# Predictions of a model fitted to DFT for known or invented materials

* ScIn₃/c-BN (110) Schottky junction: ML-r²SCAN with HSE06 band edges (remark: this method failed a lab check) electron Schottky barrier 2.46 eV
* LaIr₂/Ge (001) Schottky junction: ML-r²SCAN with HSE06 band edges (remark: this method failed a lab check) electron Schottky barrier 0.40 eV
* CuAl₂/AlAs (110) Schottky junction: ML-r²SCAN with HSE06 band edges (remark: this method failed a lab check) electron Schottky barrier 0.86 eV
* TiRh₃/Cd₂SeTe (001) Schottky junction: ML-r²SCAN with HSE06 band edges (remark: this method failed a lab check) electron Schottky barrier 0.14 eV
* PtGe/AlN (101̄0) Schottky junction: ML-r²SCAN with HSE06 band edges (remark: this method failed a lab check) electron Schottky barrier 2.93 eV
* TaAl₃/AlSb (110) Schottky junction: ML-r²SCAN with HSE06 band edges (remark: this method failed a lab check) electron Schottky barrier 0.85 eV
* NbRh₃/AlN (0001̄) Schottky junction: ML-r²SCAN with HSE06 band edges (remark: this method failed a lab check) electron Schottky barrier 2.31 eV
* VSb₂/O-terminated diamond (110) Schottky junction: ML-r²SCAN with HSE06 band edges (remark: this method failed a lab check) electron Schottky barrier 3.31 eV
* HfGe₂/GaN (101̄0) Schottky junction: ML-r²SCAN with HSE06 band edges (remark: this method failed a lab check) electron Schottky barrier 0.59 eV
* VH₂/SiGe (001) Schottky junction: ML-r²SCAN with HSE06 band edges (remark: this method failed a lab check) electron Schottky barrier 0.62 eV
* Ta5Si3 on c-BN(001): ML-r²SCAN with HSE06 band edges (remark: this method failed a lab check) electron Schottky barrier 3.10 eV
* Sc₃RuC₄/BAs (001) Schottky junction: ML-r²SCAN with HSE06 band edges (remark: this method failed a lab check) electron Schottky barrier 1.00 eV
* IrGa on AlN(0001): ML-r²SCAN with HSE06 band edges (remark: this method failed a lab check) electron Schottky barrier 2.79 eV
* VNi₂/O-terminated diamond (001) Schottky junction: ML-r²SCAN with HSE06 band edges (remark: this method failed a lab check) electron Schottky barrier 3.07 eV
* Mo₃Si/diamond (001) Schottky junction: ML-r²SCAN with HSE06 band edges (remark: this method failed a lab check) electron Schottky barrier 4.19 eV
* LaGe/β-Ga₂O₃ (001) Schottky junction: ML-r²SCAN with HSE06 band edges (remark: this method failed a lab check) electron Schottky barrier -0.12 eV